Ti14Na6N21 (0001) surface (P-3) | ML-DFT (r2SCAN) | WF: 2.2 eV
SnCu2Sr (001) surface (P42_12) | ML-r2SCAN+rVV10 | WF: 2.9 eV
Cu5Pd6W (100) surface (Cmmm) | ML-DFT (r2SCAN) | WF: 4.8 eV
Ga2Sr8O (001) surface (C2/m) | ML-DFT (r2SCAN) | WF: 2.6 eV
Ag4MgBa5 (103) surface (P4/mmm) | ML-DFT (r2SCAN) | WF: 2.5 eV
Al4Au4Ho (001) surface (I4/m) | ML-DFT (r2SCAN) | WF: 4.3 eV
Sc12Sn2B6PtW2 (Cm), (010) surface | ML-DFT (r2SCAN) | WF: 3.4 eV
CrPdTe6 (100) surface (P-1) | ML-r2SCAN+rVV10 | WF: 4.9 eV
Ag6Zr5Ba (100) surface (Cmmm) | ML-DFT (r2SCAN) | WF: 3.3 eV
Pb2Ag2LiSr3 (211) surface (Pm-3m) | ML-r2SCAN+rVV10 | WF: 2.9 eV
Sr6RuIr2O12 (C2/m), (101) surface | ML-DFT (r2SCAN) | WF: 3.1 eV
Al3Ir2Ge (0001) surface (R-3m) | ML-DFT (r2SCAN) | WF: 4.6 eV
Co6In2Ce4Si7C2 (110) surface (Cm) | ML-DFT (r2SCAN) | WF: 3.6 eV
Cs2Rb2GaF3 (Cmcm), (101) surface | ML-r2SCAN+rVV10 | WF: 1.8 eV
Ir3Au (221) surface (Pm-3m) | ML-r2SCAN+rVV10 | WF: 5.3 eV
Al2Pa (11-20) surface (P6/mmm) | ML-r2SCAN+rVV10 | WF: 4.2 eV